Surrogate-model predictions

Crystal, Space group, System, Theory, Result
alpha-quartz SiO2, P3221, nearest-neighbour pair of an interstitial Si atom and C at a site normally held by O, ML-predicted HSE06, binding energy (attraction positive) for C_O(-2) + Si_i(0) → C_O–Si_i(-2) 2.21 eV
β-Si3N4, -, first-neighbour pair formed by a single Mn interstitial and Ti on the Si sublattice, ML-HSE06, binding energy (attraction positive) for Ti_Si(-1) + Mn_i(0) → Ti_Si–Mn_i(-1) 0.89 eV
β-Ga2O3, -, Ti-on-Ga substitution paired with Fe substituting for Ga at nearest-neighbour distance, ML-predicted HSE06, association energy for Fe_Ga(+1) + Ti_Ga(+1) → Fe_Ga–Ti_Ga(+2) -0.23 eV
"In0.5Ga0.5As, with In and Ga in alternate (001) planes (the real alloy is mostly random)", -, B on Ga's site next to interstitial Cr, ML-predicted HSE06, complex binding energy with E_F at the conduction band's bottom 0.16 eV
"zircon, ZrSiO4", -, O replacing a Zr atom beside Nb substituting for Si, ML-HSE06, pair binding energy (Nb_Si(0) + O_Zr(-2) → Nb_Si–O_Zr(-2)) 2.15 eV
monoclinic HfO2, P21/c, Fe substituting for Hf and Sr substituting for Hf side by side, surrogate HSE06, binding energy (positive if they attract) (Fe_Hf(+1) + Sr_Hf(+1) → Fe_Hf–Sr_Hf(+2)) 0.31 eV
wurtzite GaN, -, Y on the Ga site beside substitutional Cd on the Ga sublattice, ML-estimated HSE06, fixed-charge binding energy for Cd_Ga(0) + Y_Ga(0) → Cd_Ga–Y_Ga(0) 0.04 eV
m-ZrO2, -, Mg-on-Zr substitution directly beside interstitial Co, ML-estimated HSE06, binding energy (positive if they attract) (Mg_Zr(-2) + Co_i(+2) → Mg_Zr–Co_i(0)) 1.59 eV
diamond cubic Si, Fd-3m, Au on Si's site next to Zn on Si's site, ML-estimated HSE06, fixed-charge binding energy (q = -2) 1.12 eV
fluorite CaF2, -, 1NN complex of As at a site normally held by F with the P-on-Ca substitution, ML-estimated HSE06, binding energy (positive if they attract) (between neutral defects) 4.9 eV
diamond-cubic Ge, Fd-3m, interstitial Ge next to interstitial K, ML-HSE06, pair binding energy (Ge_i(0) + K_i(+1) → Ge_i–K_i(+1)) 0.46 eV
"crystalline InGaZnO4, with Ga and Zn ordered in rows", -, substitutional Li on the Zn site and the Fe-on-Zn substitution on neighbouring sites, ML-estimated HSE06, binding energy (positive if they attract) (Fe_Zn(+1) + Li_Zn(0) → Fe_Zn–Li_Zn(+1)) 0.36 eV
w-AlN, -, In_Al-In_Al complex, ML-HSE06, "energy lowering upon pairing, In_Al(0) + In_Al(0) → In_Al–In_Al(0) -0.06 eV"
rhombohedral LaAlO3, -, calcium at a lanthanum site next to tantalum in place of one aluminum atom, ML-estimated HSE06, binding energy (Fermi level at mid-gap) 0.46 eV
zinc-blende GaSb, F-43m, one H atom in an interstitial position and Ba on the Ga sublattice side by side, ML-HSE06, binding energy (positive if they attract) (Fermi level at the valence band's top) 0.62 eV
hexagonal La2O3, -, nearest-neighbor pair of a molybdenum atom occupying a lanthanum site and calcium substituting for lanthanum, ML-estimated HSE06, "binding energy, neutral complex from neutral partners 3.5 eV"
bixbyite In2O3, -, vacant In site directly beside Y occupying one In site, ML-HSE06, binding energy (positive if they attract) (Fermi level at the host's own trapped hole's level) 0.37 eV
wurtzite ZnO, -, Cd substituting for Zn as a nearest neighbour of Al occupying one Zn site, ML-estimated HSE06, energy released by the reaction Al_Zn(+1) + Cd_Zn(0) → Al_Zn–Cd_Zn(+1) 0.09 eV
zinc-blende Si₀.₅Ge₀.₅, -, "vanadium in an interstitial position neighboring substitutional P on the Si site, chemically ordered alloy", ML-predicted HSE06 hybrid DFT, "association energy (E_F at the CBM, energy released on pairing) 0.51 eV"
tetragonal SrTiO3, -, nearest-neighbor pair of substitutional Ba on the Sr sublattice and B substituting for Sr, surrogate HSE06, binding energy at E_F = the conduction band's bottom 0.03 eV
rutile SnO2, -, Be at a Sn site next to a S_O substitution, estimated HSE06, binding energy (Fermi level at mid-gap) 3.62 eV
hexagonal boron nitride, -, complex of interstitial Be and interstitial vanadium, ML-predicted HSE06 hybrid DFT, "pair binding energy ((Be(i)–vanadium(i))^× formed from Be(i)^× + vanadium(i)^×, positive = bound) 1.32 eV"
C-type Y2O3, -, substitutional C on the O site paired with interstitial Cl at nearest-neighbour distance, ML-HSE06, binding energy with pair and constituents neutral 2.31 eV
zircon-type HfSiO4, -, 1NN complex of the H_i defect with the Sr-on-Si substitution, ML-estimated HSE06, binding energy (positive if they attract) (Sr_Si(-2) + H_i(-1) → Sr_Si–H_i(-3)) -0.41 eV
zinc-blende InP, -, complex formed by interstitial vanadium and interstitial N, ML-predicted DFT-HSE06, E_bind (isolated defects minus complex) for (N_i–vanadium_i) (q = +2) from N_i (q = 0) + vanadium_i (q = +2) 1.56 eV
bulk 2H-WS2, -, Sb on the W sublattice in the first coordination shell of Cu substituting for W, surrogate HSE06, complex binding energy for total charge 0 0.29 eV
zinc-blende GaP, -, vacancy left by a missing Ga atom with B occupying one Ga site as its nearest neighbour, estimated HSE06, "binding energy, neutral complex from neutral partners 0.14 eV"
HfZrO4, Pc, "La-on-Hf substitution adjacent to Mg occupying one Zr site, an ordered alloy", ML-predicted HSE06, binding energy (positive if they attract) (La_Hf(-1) + Mg_Zr(0) → La_Hf–Mg_Zr(-1)) 0.94 eV
orthorhombic Si2N2O, -, lanthanum substituting for silicon next to molybdenum in place of one silicon atom, surrogate HSE06, energy gain upon La_Si(-1) + Mo_Si(-1) → La_Si–Mo_Si(-2) -0.23 eV
3C-SiC, -, Mn substituting for Si as a nearest neighbour of one Au atom in place of a host C atom, surrogate HSE06, binding energy (positive if they attract) (between neutral defects) 2.1 eV
zinc blende AlAs, -, Te incorporated on the As sublattice complexed with an interstitial vanadium atom, estimated HSE06 hybrid DFT, binding energy (positive if they attract) (Te_As(+1) + vanadium_i(+1) → Te_As–vanadium_i(+2)) -0.24 eV
C, Fd-3m, Sb_C-Si_C complex, surrogate HSE06, binding energy (positive if they attract) (Sb_C(+1) + Si_C(0) → Sb_C–Si_C(+1)) -2.56 eV